Surrogate-model predictions for known or invented materials.

Q: What does ML-DFT-r2SCAN give for TiGe₂F₉ (P-1, No. 2)?
A: The bulk modulus B is 11.8 GPa.

Q: What does ML-r2SCAN+rVV10 give for C₁₀H₁₂N₂O₂S (P-1, No. 2)?
A: The bulk modulus B is 13.0 GPa.

Task: estimate the ML-DFT-r2SCAN result for the cadmium beryllium telluride Cd₃Be₄Te₇ (C2, No. 5).
Answer: bulk modulus B 49.2 GPa

Q: What does ML-DFT-r2SCAN give for the titanium tungsten boride Ti₂WB₂ (P4/mbm, No. 127)?
A: The bulk modulus B is 244 GPa.

Q: What does ML-r2SCAN+rVV10 give for SiH₂Se (Amm2, No. 38)?
A: The bulk modulus B is 16.0 GPa.

Task: estimate the ML-DFT-r2SCAN result for the iron sulfide Fe₂S₃ (Pbcn, No. 60).
Answer: bulk modulus B 91 GPa

Task: estimate the ML-DFT-r2SCAN result for the lanthanum iridium germanide La₅IrGe₂ (Pbam, No. 55).
Answer: bulk modulus B 54 GPa

Task: estimate the ML-DFT-r2SCAN result for the nickel hafnium oxide NiHf₁₁O₂₄ (P-1, No. 2).
Answer: bulk modulus B 209 GPa

Task: estimate the ML-DFT-r2SCAN result for ZnIn(PO₄)(SO₄) (I-4m2, No. 119).
Answer: bulk modulus B 129 GPa

Q: What does ML-r2SCAN+U give for CrSnSO₆ (P312, No. 149)?
A: The bulk modulus B is 205 GPa.

Task: estimate the ML-r2SCAN+rVV10 result for Ba₂InSb₂F (P2₁2₁2₁, No. 19).
Answer: bulk modulus B 36.2 GPa

Q: What does ML-r2SCAN+rVV10 give for AlInAs2Se4S4 (P-4)?
A: The bulk modulus B is 20.0 GPa.

Q: What does ML-DFT-r2SCAN give for Ti4BeCl7 (P63/mmc)?
A: The bulk modulus B is 20.0 GPa.

Q: What does ML-r2SCAN+rVV10 give for the yttrium zirconium telluride Y₃ZrTe₂ (Immm, No. 71)?
A: The bulk modulus B is 67 GPa.

Task: estimate the ML-r2SCAN+rVV10 result for Cs3Ga2AlTe6 (C2/c).
Answer: bulk modulus B 16.1 GPa

Task: estimate the ML-DFT-r2SCAN result for the zirconium zinc nitride Zr₂ZnN (P6₃/mmc, No. 194).
Answer: bulk modulus B 138 GPa